Machine-learning estimates for possibly hypothetical materials (not first-principles results):

Q: What does ML-r2SCAN+rVV10 give for ordered GaSb0.5As0.5 (space group P-4m2)?
A: The vibrational free energy (50 K) is 29.5 meV/atom.

Q: What does ML-r2SCAN give for Mg2Sc12InFe15 (space group Cm)?
A: The universal anisotropy index is 0.48.

Task: estimate the ML-r2SCAN result for MnAu2Cu (space group I-4m2).
Answer: wavelength (dip in reflectance) 513 nm

Q: What does ML-DD-RSH-CAM give for the point defect V_Se in InSe (space group Pnnm) (remark: further charges may be stable)?
A: The transition level below conduction band (0/-1) is 0.26 eV.

Q: What does ML-r2SCAN+U give for Gd2W2O7 (space group P-3)?
A: The gap slope with pressure is -6 meV/GPa.

Q: What does ML-r2SCAN give for LiCuAl2Te4 (space group I-42m)?
A: The largest longitudinal d is 1.1 pC/N.

Q: What does ML-r2SCAN+rVV10 give for CaGa4PbI6Cl6 (space group P42/m)?
A: The density is 3.93 g/cm³.

Q: What does ML-r2SCAN+rVV10 give for Ba6Pr2Bi4Pd3 (space group P3m1)?
A: The vibrational free energy (600 K) is -277 meV/atom.

Q: What does ML-r2SCAN+rVV10 give for Ca2SnBi6 (space group C2/m)?
A: The Debye temperature is 142 K.

Q: What does ML-r2SCAN give for Bi3Co(CN)6 (space group P-31m)?
A: The electron mass (in the ab plane) is 0.78 m_e.

Task: estimate the ML-r2SCAN shifted to the HSE06 gap result for Sr3ZnSb2O9 (space group P-3m1).
Answer: refractive index at long wavelengths 1.94

Q: What does ML-r2SCAN give for Bi11Nb3O24 (space group P3)?
A: The size of hydrostatic d is 5.66 pC/N.

Q: What does ML-r2SCAN give for Ac4Te3S3 (space group R3m)?
A: The r2SCAN gap without the coupling is 1.86 eV.

Q: What does ML-r2SCAN+U give for TaVMoO6 (space group C2/c)?
A: The electron density of states mass is 1.68 m_e.

Task: estimate the ML-r2SCAN+rVV10 result for a film of fcc Cu(100) on tetragonal AgAlS2(101).
Answer: shortest distance across 2.28 Å

Q: What does ML-r2SCAN+rVV10 give for a film of cubic ZrC(100) on tetragonal CuAu(001), lattice match 2?
A: The contact potential is -0.28 eV.

Task: estimate the ML-r2SCAN+rVV10 result for a-Si0.468C0.532:H (6 at.% H, 2.384 g/cc) (remark: a learned potential made the glass; the potential biases the coordination).
Answer: mean coordination 3.8

Task: estimate the ML-r2SCAN result for VP3O10 (space group P1).
Answer: r2SCAN gap without the coupling 1.53 eV

Task: estimate the ML-r2SCAN+rVV10 with HSE06 band edges result for the point defect In_Cd in ordered Mg0.125Cd0.875Te (space group F-43m) (in the growth that favours it most) (remark: further charges may be stable).
Answer: formation energy with Fermi level at valence band top (charge 0) 0.83 eV

Q: What does ML-r2SCAN shifted to the HSE06 gap give for Ag2AlBS4 (space group I-4)?
A: The direct absorption at 589 nm is 0.0 per μm.

Task: estimate the ML-r2SCAN with HSE06 band edges result for N on S's site in Al2Ga4Ag4HgTe6S6 (space group C2) (in the growth that favours it most) (remark: further charges may be stable).
Answer: formation energy with Fermi level at valence band top (charge -1) 3.39 eV

Task: estimate the ML-r2SCAN result for YMg3 (space group Pna2_1).
Answer: density 2.67 g/cm³

Q: What does ML-r2SCAN+rVV10 give for MgGeS3 (space group P2_1/m)?
A: The hole density of states mass is 3.20 m_e.

Q: What does ML-r2SCAN give for Sc2NiAu2 (space group P3m1)?
A: The volume is 17.7 Å³ per atom.